Estimates for ideal, clean interfaces

Cmcm CaPtO3(010)/Pmn21 Cu2HgSiS4(010) interface
functional: ML-estimated r2SCAN+rVV10
work of separation: 0.89 J m-2

P-62m Pt2Ge(10-10)/C2/c MgGeO3(110) interface
functional: ML-estimated r2SCAN+rVV10
remark: this method failed a lab check: work of separation
work of separation: 0.86 J m-2

P6/mmm SrPd5(10-10) on Fm-3m ScSe(100)
functional: ML-estimated r2SCAN+rVV10
work of separation: 2.77 J m-2

P42/mnm IrO2(100)/P6/mmm ThIr5(0001) interface
functional: ML-estimated r2SCAN+rVV10
work of separation: 3.89 J m-2

I41/amd Mo2N(001) on R-3m CuAlO2(11-20)
functional: ML-estimated r2SCAN+rVV10
remark: this method failed a lab check: work of separation
work of separation: 1.78 J m-2

Fm-3m Ag(111)/C2/c Ba2ZnO3(001) interface
functional: ML-estimated r2SCAN+rVV10
remark: this method failed a lab check: work of separation
work of separation: 0.8 J m-2

P6322 Ni3N(0001)/C2/c ZrMo2O8(20-1) interface
functional: ML-estimated r2SCAN+rVV10
remark: this method failed a lab check: work of separation
work of separation: 1.58 J m-2

P4/mmm FePt(101)/P21/m NbSe3(10-1) interface
functional: ML-estimated r2SCAN+rVV10
work of separation: 1 J m-2

Fm-3m Al(111)/P63/mcm Sc5Ge3(0001) interface
functional: ML-estimated r2SCAN+rVV10
work of separation: 2.07 J m-2

R-3c Cr2O3(0001)/R-3c AlF3(10-11) interface
functional: ML-estimated r2SCAN+rVV10
work of separation: 1.09 J m-2

Ba(110)/fluorite-structured NiSi2(110) interface
functional: ML-estimated r2SCAN+rVV10
remark: this method has passed no lab check, and failed one on pairs that react
work of separation: 1.93 J m-2

P4/mmm CuAu(101)/P42/mnm NiF2(101) interface
functional: ML-estimated r2SCAN+rVV10
remark: this method failed a lab check: work of separation
work of separation: 1.03 J m-2

C2/c SrAl4O7(001)/P63/mmc LiO(10-12) interface
functional: ML-estimated r2SCAN+rVV10
work of separation: 1.15 J m-2

Pm-3m YbIn(111) on Pnma PtGe(011)
functional: ML-estimated r2SCAN+rVV10
work of separation: 2.18 J m-2

Pm-3m YZn(111) on P-3m1 HfTe2(0001)
functional: ML-estimated r2SCAN+rVV10
work of separation: 1.29 J m-2

Fddd TiSi2(010)/Im-3m Fe(110) interface
functional: ML-estimated r2SCAN+rVV10
work of separation: 3.81 J m-2